Estimated by a model fitted to DFT

Within surrogate r2SCAN+rVV10, Fm-3m Li2Te(111) on P-3m1 Pr2O2Se(01-11) is found to have an interface separation energy of 0.56 J/m2.
hexagonal Tc(0001) on top of orthorhombic ZnCl$_2$(110) was studied in surrogate r2SCAN+rVV10 (remark: this method failed a lab check: work of separation), where its interface separation energy equals 0.96 J/m2.
rhombohedral LaCuO$_3$(01$\bar{1}$2) on top of tetragonal GeO$_2$(100) was studied in surrogate r2SCAN+rVV10 (remark: this method failed a lab check: work of separation), where its interface separation energy equals 0.89 J/m2.
tetragonal WSi$_2$(110) on top of rhombohedral MgTiO$_3$(0001) was studied in surrogate r2SCAN+rVV10 (remark: this method failed a lab check: work of separation), where its interface separation energy equals 0.94 J/m2.
Within surrogate r2SCAN+rVV10, cubic ZnTe(111)A on top of hexagonal Li$_3$P(10$\bar{1}$0) is found to have an interface separation energy of 0.88 J/m2.
Within surrogate r2SCAN+rVV10, cubic LaSb(100) on top of cubic TiN(100) is found to have an interface separation energy of 0.93 J/m2.
Within surrogate r2SCAN+rVV10, orthorhombic Ca$_3$GeO(121) on top of tetragonal CaO$_2$(001) is found to have an interface separation energy of 3.03 J/m2.
cubic AgBr(100) on top of rhombohedral Sr$_2$NBr(0001) was studied in surrogate r2SCAN+rVV10, where its interface separation energy equals 0.58 J/m2.
Fd-3m Mg2GeO4(111) on R-3m Al4C3(0001) was studied in surrogate r2SCAN+rVV10, where its interface separation energy equals 1.75 J/m2.
Within surrogate r2SCAN+rVV10, a TiAl(101)/MoO$_3$(100) stack (remark: this method failed a lab check: a work of adhesion's change between two substrates) is found to have a work of interfacial separation per unit area of 3.36 J/m2.
hexagonal NbAu$_2$(10$\bar{1}$0) on top of cubic Pd(111) was studied in surrogate r2SCAN+rVV10, where its interface separation energy equals 5.14 J/m2.
Within surrogate r2SCAN+rVV10, cubic Cr(110) on top of trigonal ThCu$_2$P$_2$(0001) (remark: this method failed a lab check: work of separation) is found to have an interface separation energy of 2.79 J/m2.